A fitted model's guesses for known or invented materials

With ML-r2SCAN meta-GGA, we obtain for the interchange of one P atom and one Be atom in Al1 Be2 N4 P1 (space group Pmn21) (charge: 0) a defect formation energy E_form of a closely spaced antisite pair of 3.14 eV. With ML-r2SCAN meta-GGA, we obtain for La2YAlO6 (lanthanum yttrium aluminum oxide) (space group P21/c) (remark: without LO-TO splitting) a top zone-centre optical mode of 685 cm-1. Calculations on the Hf-Cu-Sn compound Hf3Cu4Sn4 (space group Immm) with ML-r2SCAN meta-GGA yield a ΔHf of -0.14 eV atom⁻¹. Calculations on monolayer HfS2 in contact with Ta2Se with ML-r2SCAN+rVV10 yield an unrelaxed W_sep of 0.38 J/m². Calculations on VAu2 on GaAs(001) with ML-r2SCAN with HSE06 band edges (remark: this method failed a lab check) yield a barrier height ΦBn of 0.73 eV. With ML-r2SCAN+rVV10 with HSE06 band edges, we obtain for monolayer PdSe2 in contact with Ta2Se (remark: this method failed a lab check) a barrier height ΦBn of 0.60 eV. Calculations on the In0.0625Al0.9375As0.625P0.375–In0.1875Al0.8125As0.125P0.875 heterointerface grown on In0.25Ga0.75As(001) with ML-HSE06+SOC (remark: this method failed a lab check) yield a barrier height for holes going from In0.0625Al0.9375As0.625P0.375 to In0.1875Al0.8125As0.125P0.875 of 0.12 eV. With ML-r2SCAN+U, we obtain for Nb3 S12 Te1 (space group P1) an electronic dielectric constant of 7.58.